# Machine-learning estimates for known or invented materials (not simulated directly)

Q: What does ML-HSE give for RbNpSnO5 (C2/c)?
A: The predicted electronic band gap is 2.99 eV.

Task: estimate the ML-HSE result for ZrSn2Se3O3 (P2_1).
Answer: predicted electronic band gap 1.39 eV

Q: What does ML-HSE give for BaAg3F12 (R-3c)?
A: The predicted electronic band gap is 0.00 eV.

Task: estimate the ML-HSE result for Cs2TiCoF6 (Cmcm).
Answer: predicted electronic band gap 3.27 eV

Q: What does ML-PBE0 give for SrSc2O4 (Fd-3m)?
A: The predicted electronic band gap is 6.04 eV.

Task: estimate the ML-DD-r²SCANH with spin-orbit coupling result for CdAl2GeP4 (I-42m).
Answer: predicted electronic band gap 2.28 eV

Q: What does ML-HSE give for Cd2Hf3O8 (R-3m)?
A: The predicted electronic band gap is 4.26 eV.

Task: estimate the ML-HSE result for Ba12Pt5Au (C2/m).
Answer: predicted electronic band gap 0.00 eV